Learned estimates of DFT results for possibly hypothetical materials (not first-principles results):

BaCa2SbP (P4mm), at 300 K
functional: ML-r²SCAN+rVV10
lattice thermal conductivity without isotope scattering: 2.37 W/m·K

F-43m ZnTe(111)B on Pm-3m BaSnO3(100), fit 2
functional: ML-r²SCAN+rVV10 with HSE06 band edges
valence band offset ΔEv (positive if lower in the substrate): 1.90 eV